# Output of a DFT surrogate for known or invented materials (not simulated directly)

Calculations on Cd1 O8 Sc4 (P-1) with ML-HSE06 hybrid DFT yield a predicted band gap of 3.98 eV.
With ML-HSE06 hybrid DFT, we obtain for Al1 Lu15 O16 Se8 (Cm) a predicted band gap of 2.99 eV.
Calculations on Ti3 Zn1 (I4/mmm) with ML-HSE06 hybrid DFT yield a predicted band gap of 0.00 eV.
With an ML model of an optimally tuned hybrid with spin-orbit coupling, we obtain for Al1 C6 Ga1 N4 O4 (P-1) a predicted band gap of 7.29 eV.
With ML-HSE06 hybrid DFT, we obtain for Te4 Tl2 Zn3 (Fddd) a predicted band gap of 1.41 eV.
With ML-HSEsol, we obtain for C5H7Cl2NO2 (Pm) a predicted band gap of 4.86 eV.
With ML-HSE06+D3, we obtain for CsI (P-3m1) a predicted band gap of 4.93 eV.
Calculations on Ag24 Br8 S7 Te1 (R3) with ML-HSE06 hybrid DFT yield a predicted band gap of 1.50 eV.
With ML-HSE06 hybrid DFT, we obtain for Cu1 O1 Pd1 Se1 (P4/nmm) a predicted band gap of 0.00 eV.
With ML-HSEsol, we obtain for ordered Hg0.5Mg0.5Te (R3m) a predicted band gap of 1.03 eV.
Calculations on Nd2 Ni1 Sb2 (P63mc) with ML-HSE06 hybrid DFT (remark: 4f levels left out) yield a predicted band gap of 0.00 eV.
Calculations on Bi1 La4 Nb1 O4 (P4/mmm) with ML-HSE06 hybrid DFT yield a predicted band gap of 0.00 eV.
Calculations on SmAgUO5 (R-3m) with ML-GW (G0W0 from HSE06) (remark: 4f levels left out) yield a predicted band gap of 3.86 eV.
Calculations on Pt3 S2 Se1 (P42/mmc) with ML-HSE06 hybrid DFT yield a predicted band gap of 1.50 eV.
Calculations on F48 In7 K1 Ta8 (P-1) with ML-HSE06 hybrid DFT yield a predicted band gap of 4.09 eV.
Calculations on Ge1 S4 Tl4 (C2) with ML-HSE06 hybrid DFT yield a predicted band gap of 2.19 eV.
With ML-HSE06 hybrid DFT, we obtain for SrCuMnTe3 (P21/m) a predicted band gap of 0.00 eV.
Calculations on LiAlSeS (Pmm2) with ML-GW (G0W0 from HSE06) yield a predicted band gap of 4.41 eV.
With ML-HSE06 hybrid DFT, we obtain for Ag3 Ir5 Mg2 Nb5 Sb2 (Imm2) a predicted band gap of 0.00 eV.
Calculations on Al23 Cd6 H1 Mg6 Si12 (P1) with ML-HSEsol yield a predicted band gap of 0.20 eV.
With ML-HSE06 hybrid DFT, we obtain for I8 P1 Ta1 Y2 (P21) a predicted band gap of 1.74 eV.
With ML-HSE06 hybrid DFT, we obtain for Au3 Mn3 S10 Sb3 (Pnma) a predicted band gap of 1.56 eV.
Calculations on NASICON-type RbZr2(AsO4)3 with ML-DD-RSH-CAM with spin-orbit coupling yield a predicted band gap of 8.80 eV.
With ML-HSE06 hybrid DFT, we obtain for Ba3 N6 Os1 (C2/m) a predicted band gap of 1.20 eV.
Calculations on Ca27 O26 (Fm-3m) with ML-DD-r2SCANH with spin-orbit coupling yield a predicted band gap of 2.52 eV.
With ML-HSE06 hybrid DFT, we obtain for Cs17Sc5Se12O4 (C2) a predicted band gap of 3.08 eV.
With ML-HSE06 hybrid DFT, we obtain for Ag1 Ni1 S3 Ti1 (P21/m) a predicted band gap of 0.13 eV.
With ML-HSE06 hybrid DFT, we obtain for In4Ga3Sb (I4/mmm) a predicted band gap of 0.00 eV.
With ML-HSE06 hybrid DFT, we obtain for C14H15AlTlCl4NO2 (P-1) a predicted band gap of 3.79 eV.
With ML-HSE06 hybrid DFT, we obtain for Li4 Mg3 O5 (R-3m) a predicted band gap of 6.71 eV.
Calculations on Cs3 Li1 Mo2 O8 (P-3m1) with ML-HSE06 hybrid DFT yield a predicted band gap of 6.04 eV.
With ML-HSE06 hybrid DFT, we obtain for N8 Ra3 W2 Zn3 (P-1) a predicted band gap of 3.13 eV.